Surrogate-model predictions for known or invented materials (not simulated directly)

Task: estimate the ML-DFT (r2SCAN) result for the Vac(Zr)^{0} defect in CN4Zr2 (space group No. 41) (Zr-rich).
Answer: E_f 9.96 eV

Q: What does ML-DFT (r2SCAN) give for the Vac(N)^{0} defect in calcium hafnium nitride CaHfN2 (space group No. 166) (N-rich)?
A: The E_f is 3.49 eV.

Task: estimate the ML-r²SCAN+rVV10 result for the Vac(Se)^{0} defect in barium iron selenide BaFe2Se3 (space group No. 6) (Se-rich).
Answer: E_f 2.88 eV

Task: estimate the ML-DFT (r2SCAN) result for the Vac(Al)^{0} defect in Mn-In-Al compound MnInAl2 (space group No. 123) (Al-rich).
Answer: E_f 0.55 eV

Task: estimate the ML-DFT (r2SCAN) result for the Vac(Pt)^{0} defect in Ca-Pt compound CaPt (space group No. 63) (Pt-rich).
Answer: E_f 1.33 eV

Q: What does ML-DFT (r2SCAN) give for the Vac(N)^{0} defect in hafnium indium nitride Hf6In2N (space group No. 225) (N-rich)?
A: The E_f is 3.65 eV.

Q: What does ML-DFT (r2SCAN) give for the Vac(Sb)^{0} defect in strontium copper antimonide Sr2Cu6Sb3 (space group No. 167) (Sb-rich)?
A: The E_f is 2.24 eV.

Q: What does ML-DFT (r2SCAN) give for a neutral Co vacancy in LaCo2SiC (space group Cmcm) (Co-rich)?
A: The E_f is 1.42 eV.

Task: estimate the ML-DFT (r2SCAN) result for a neutral Bi vacancy in La2PtBiSb (space group R3m) (Bi-rich).
Answer: E_f 2.81 eV

Q: What does ML-r²SCAN+rVV10 give for the Vac(S)^{0} defect in zinc beryllium sulfide ZnBeS2 (space group No. 115) (S-rich)?
A: The E_f is 3.95 eV.

Task: estimate the ML-r²SCAN+rVV10 result for a neutral In vacancy in AgInSe2 (space group I-42d) (In-rich).
Answer: E_f 3.88 eV

Task: estimate the ML-DFT (r2SCAN) result for the Vac(Ir)^{0} defect in Ir-Mg compound IrMg (space group No. 194) (Ir-rich).
Answer: E_f 1.17 eV

Task: estimate the ML-DFT (r2SCAN) result for the Vac(Zr)^{0} defect in Zr-Mg-Bi compound Zr4MgBi2 (space group No. 140) (Zr-rich).
Answer: E_f 1.52 eV

Task: estimate the ML-DFT (r2SCAN) result for the Vac(Pt)^{0} defect in europium platinum silicide EuPt2Si2 (space group No. 139) (Pt-rich).
Answer: E_f 1.85 eV

Q: What does ML-DFT (r2SCAN) give for a neutral F vacancy in Ba2MnCu3F14 (space group C2/c) (F-rich)?
A: The E_f is 2.50 eV.

Task: estimate the ML-DFT (r2SCAN) result for the Vac(S)^{0} defect in GePt31S32 (space group No. 44) (S-rich).
Answer: E_f 2.95 eV

Task: estimate the ML-DFT (r2SCAN) result for the Vac(Ga)^{0} defect in Sc-Rh-Ga compound ScRh4Ga3 (space group No. 166) (Ga-rich).
Answer: E_f 1.54 eV

Q: What does ML-DFT (r2SCAN) give for a neutral Mg vacancy in ScMgIn (space group P-62m) (Mg-rich)?
A: The E_f is 1.28 eV.

Q: What does ML-DFT (r2SCAN) give for the Vac(Zn)^{0} defect in Ca-Ir-Zn compound CaIr4Zn8 (space group No. 139) (Zn-rich)?
A: The E_f is 1.39 eV.

Task: estimate the ML-DFT (r2SCAN) result for the Vac(Cr)^{0} defect in zirconium chromium boride Zr7CrB4 (space group No. 225) (Cr-rich).
Answer: E_f 1.03 eV

Q: What does ML-r²SCAN+rVV10 give for a neutral O vacancy in Fe(NO2)(NO3)4 (space group C2) (O-rich)?
A: The E_f is 0.85 eV.

Q: What does ML-r²SCAN+U give for the Vac(O)^{0} defect in O2PdS (space group No. 166) (O-rich)?
A: The E_f is 2.61 eV.

Task: estimate the ML-r²SCAN+U result for the Va(V)^{0} defect in vanadium tungsten oxide VWO4 (space group No. 65) (V-rich).
Answer: E_f 4.63 eV

Task: estimate the ML-DFT (r2SCAN) result for the Vac(Ge)^{0} defect in calcium copper silver germanide Ca2Cu3AgGe4 (space group No. 115) (Ge-rich).
Answer: E_f 0.93 eV

Q: What does ML-DFT (r2SCAN) give for the Vac(Mg)^{0} defect in Mg-Ag-Al compound Mg5Ag6Al (space group No. 71) (Mg-rich)?
A: The E_f is 1.11 eV.

Task: estimate the ML-DFT (r2SCAN) result for the Vac(Mg)^{0} defect in mercury cadmium magnesium sulfide Hg2CdMgS4 (space group No. 121) (Mg-rich).
Answer: E_f 5.36 eV

Task: estimate the ML-DFT (r2SCAN) result for the Vac(Ti)^{0} defect in Ge2Si3SnTi6 (space group No. 11) (Ti-rich).
Answer: E_f 2.43 eV

Task: estimate the ML-DFT (r2SCAN) result for the Vac(Sn)^{0} defect in As4Be8Ge7P12Sn (space group No. 1) (Sn-rich).
Answer: E_f 2.73 eV

Task: estimate the ML-DFT (r2SCAN) result for the Vac(O)^{0} defect in Ca6CsMg3O23Zr7 (space group No. 166) (O-rich).
Answer: E_f 6.29 eV

Q: What does ML-DFT (PBEsol) give for the Va(C)^{0} defect in hafnium vanadium indium carbide HfVInC (space group No. 186) (C-rich)?
A: The E_f is 3.21 eV.

Q: What does ML-r²SCAN+U give for the Vac(O)^{0} defect in radium copper oxide RaCuO2 (space group No. 131) (O-rich)?
A: The E_f is 2.22 eV.

Q: What does ML-DFT (r2SCAN) give for a neutral Ir vacancy in ThAu2Ir2 (space group P4/nmm) (Ir-rich)?
A: The E_f is 0.41 eV.